Estimates, from a fitted model

# ML-estimated lattice constant a [nm]; ML-estimated formation enthalpy [eV/atom]; ML-estimated volume per atom V₀ [Å³]; ML-estimated bulk modulus B [GPa]; ML-estimated melting point [kelvin]
Al3Sc2Sn (space group P6_3/mmc, #194) = 0.5551, -0.59, 19.22, 80, 1560
LiPrSi (space group P-62m, #189) = 0.6256, -0.62, 22.0, 59, 1484
Er3PbP (space group Pm-3m, #221) = 0.5085, -1.02, 24.6, 76, 1984
YbAl2C2 (space group P-3m1) = 0.3446, -0.53, 12.96, 140, 2203
LaCo4Ni3O12 (space group Im-3, #204) = 0.732, -1.55, 9.52, 200, 1603
CuCr1.31Ti0.69S4 (space group Fd-3m) = 0.956, -0.98, 17.27, 90, 1419
RbZnP3O9 (space group P-6c2, #188) = 0.726, -2.42, 14.59, 50, 1165
Ca0.49Y0.32F2.51 (space group Fm-3m) = 0.772, -3.76, 15.15, 55, 1052
AlCrMo2C2 (space group P6_3/mmc, #194) = 0.2966, -0.23, 11.55, 210, 2055
LiC2Pb2O6F (space group P6_3/mmc, #194) = 0.5159, -1.71, 12.79, 61, 1041
LaBa3Nb2O9 (space group P63/mmc) = 0.6178, -3.30, 15.93, 100, 2135
InFe (space group Pm-3m) = 0.4274, 0.04, 17.24, 90, 1218
PAu (space group Fm-3m, #225) = 0.4922, -0.07, 19.65, 67, 949
Co18.81Sn4.19B6 (space group Fm-3m) = 0.716, -0.18, 10.84, 210, 1437
V8W (space group I4/mmm) = 0.637, -0.03, 14.03, 180, 2102
Li2CuAgO2 (space group I4mm, #107) = 0.827, -1.24, 12.42, 63, 1076